Properties predicted by machine learning for materials that may not exist (not calculations):

When LaZn(110) (Pm-3m) deposited on C(111) (Fd-3m) is calculated with ML-r²SCAN+rVV10 with HSE06 band edges (remark: this method failed a lab check), the electron barrier height is 4.18 eV.
When Fe₃Al₂Si₄(010) (Cmcm) deposited on BaTiO₃(110) (P4mm) is calculated with ML-r²SCAN+rVV10 with HSE06 band edges (remark: this method failed a lab check), the electron barrier height is 0.05 eV.
We ran ML-r²SCAN+rVV10 with HSE06 band edges on PrPt₂(111) (Fd-3m) deposited on NaF(100) (Fm-3m) (remark: this method failed a lab check; 4f levels left out) and found that its electron barrier height is 1.85 eV.
When Au(111) (Fm-3m) deposited on Bi₂Se₃(0001) (R-3m) is calculated with ML-r²SCAN+rVV10 with HSE06 band edges (remark: this method failed a lab check), the electron barrier height is -0.81 eV.
We ran ML-r²SCAN+rVV10 with HSE06 band edges on Al(111) (Fm-3m) deposited on Dy₂O₃(110) (Ia-3) (remark: this method failed a lab check; 4f levels left out) and found that its electron barrier height is 1.19 eV.
We ran ML-r²SCAN+rVV10 with HSE06 band edges on TmMg(110) (Pm-3m) deposited on KCl(100) (Fm-3m) (remark: this method failed a lab check; 4f levels left out) and found that its electron barrier height is 0.95 eV.
When Sr(0001) (P6₃/mmc) deposited on BiVO₄(010) (Pbcn) is calculated with ML-r²SCAN+rVV10 with HSE06 band edges (remark: this method failed a lab check), the electron barrier height is 0.27 eV.
When TaO₂(100) (P4₂/mnm) deposited on Sb₂Te₃(0001) (R-3m) is calculated with ML-r²SCAN+rVV10 with HSE06 band edges (remark: this method failed a lab check), the electron barrier height is -0.19 eV.